Approximate values: calculated results with some random noise added.

The entry for P21212 Pd7Se4(100) on I-42m Cu2CdSnS4(103) (remark: this method failed a lab check: a barrier's change between two metals on one substrate) records the approximate r²SCAN+rVV10 with HSE06 band edges Ec − EF at the interface as 0.3 eV.
The Ec − EF at the interface obtained with approximate r²SCAN+rVV10 with HSE06 band edges for R-3m As(0001) on R-3m CdCl2(0001) (remark: this method failed a lab check: a barrier's change between two metals on one substrate) is 0.67 eV.
[approximate r²SCAN] The migration barrier in all three dimensions for carbon interstitial migration in rhombohedral AlLaO₃ (-2 charge state) is 2.32 eV.
Method: approximate HSE; property: metastable charge-state transition level (1+/0) referenced to the VBM; structure: N on O's site next to a vacancy of Zn in InGaZnO4 (P2/m, an ordered alloy) (remark: the host may rearrange around N_O–v_Zn(+1); the host may rearrange around N_O–v_Zn(0); N_O–v_Zn can rearrange into a lower defect); value: 2.16 eV.
The predicted association energy (positive means attraction) for neutral pair from neutral constituents for a nearest-neighbor Oᵢ–Sn_Si pair in Si-I, using approximate HSE, is 0.2 eV.
At the approximate r²SCAN level, the Em in the (1 0 0) plane for Ar migration by the interstitial mechanism in HfO2 (P21/c, monoclinic, charge 0) is about 2.82 eV.
The predicted valence band discontinuity ΔEv (positive if higher in the first layer) for Al0.875Ga0.125P/Al0.5Ga0.5As0.0625P0.9375 on GaP(001), using approximate HSE06 + spin-orbit coupling, is about -0.42 eV.
Note that the approximate HSE metastable charge-state transition level (1−/2−) under the CBM for Na on Sr's site next to Sc on Ti's site in tetragonal SrTiO3 (I4/mcm) (remark: sensitive to the host's soft mode; the perfect host can distort, which the reference lacks) is 3.5 eV.
Property: energy to move the dopant from the silicon interior to the Si₀.₇₅Ge₀.₂₅ interior; system: interstitial H at the Si₀.₇₅Ge₀.₂₅/Si(110) interface (1.19×10¹⁴ atoms/cm²) (remark: the alloy is an ordered stand-in); approximate HSE value: about -0.10 eV.
The value we adopt for the approximate r²SCAN energy change on moving the impurity from bulk silicon to the interface of Cu as an interstitial at the interface of Si0.75Ge0.25 on Si(001) (0.84×10¹⁴ per cm²) (remark: the alloy is an ordered stand-in) is -0.1 eV.
The table lists the approximate HSE association energy (positive means attraction) for neutral pair from neutral constituents for Bi on Si's site next to C on Si's site in diamond cubic Si (Fd-3m) as 0.2 eV.
The approximate r²SCAN lowest obtained energy ΔE_min at 4.5 Å defect spacing and charge -2, measured from the closest-pair configuration for a nearest-neighbor v_Ga–Sn_Ga pair in wurtzite GaN (P6₃mc, No. 186) is about 0.38 eV.
